Estimates for ideal, clean interfaces

{"formula": "P6/mmm SrPd5(11-21) on I41/amd ThCl4(101)", "xc": "ML-r²SCAN+rVV10", "remark": "this method failed a lab check: work of separation", "work of separation (WoS) [J/m2]": 0.74}
{"formula": "P-3m1 Ag2F (01-11)/Im-3m Ir3Ge7 (110)", "xc": "ML-r²SCAN+rVV10", "work of separation (WoS) [J/m2]": 1.79}
{"formula": "C2/m NbSb2 (001)/Fm-3m ScSb (100)", "xc": "ML-r²SCAN+rVV10", "work of separation (WoS) [J/m2]": 1.54}
{"formula": "P63/mcm Nb5N6(0001) on Immm Li2PdO2(011)", "xc": "ML-r²SCAN+rVV10", "remark": "this method failed a lab check: work of separation", "work of separation (WoS) [J/m2]": 2.14}
{"formula": "CdF2 (111)–Au (111) interface", "xc": "ML-r²SCAN+rVV10", "remark": "this method failed a lab check: a work of adhesion's change between two substrates", "interfacial cleavage energy [J/m2]": 0.61}
{"formula": "I4/mmm Pt2Si (101)/Pnma PtGe (011)", "xc": "ML-r²SCAN+rVV10", "work of separation (WoS) [J/m2]": 2.06}
{"formula": "Fm-3m ZrB12 (100)/P4_2/nmc ZrO2 (001)", "xc": "ML-r²SCAN+rVV10", "remark": "this method failed a lab check: work of separation", "work of separation (WoS) [J/m2]": 2.26}
{"formula": "P2_13 RhSi (110)/Im-3m Nb (110)", "xc": "ML-r²SCAN+rVV10", "work of separation (WoS) [J/m2]": 4.11}